Machine-learning estimates, not calculations

{"compound": "β-Mn-type Mo3Al2C(100)/B2 TiRe(100) stack", "method": "estimated r²SCAN+rVV10", "interface separation energy [J m-2]": 6.83}
{"compound": "tetragonal Cr5B3(001)/ZrSi2-type HfGe2(001) stack", "method": "estimated r²SCAN+rVV10", "interface separation energy [J m-2]": 4.25}
{"compound": "oP10-CrB4(001)/hexagonal Zr(0001) stack", "method": "estimated r²SCAN+rVV10", "interface separation energy [J m-2]": 4.24}
{"compound": "cubic Nb3Al2C(100)/pyrochlore Gd2Ti2O7(100) stack", "method": "estimated r²SCAN+rVV10", "remark": "this method failed a lab check: work of separation", "interface separation energy [J m-2]": 2.15}
{"compound": "tetragonal AgLaOS(001)/orthorhombic CoAsS(010) stack", "method": "estimated r²SCAN+rVV10", "interface separation energy [J m-2]": 1.15}
{"compound": "cubic ZnSe2(100)/cubic MgSe2(110) stack", "method": "estimated r²SCAN+rVV10", "interface separation energy [J m-2]": 0.44}
{"compound": "R-3m Ti8C5(0001) on C2/m Ni3Sn4(100)", "method": "estimated r²SCAN+rVV10", "interface separation energy [J m-2]": 3.8}
{"compound": "orthorhombic HfSi2(010)/hexagonal TaB2(0001) stack", "method": "estimated r²SCAN+rVV10", "interface separation energy [J m-2]": 5.03}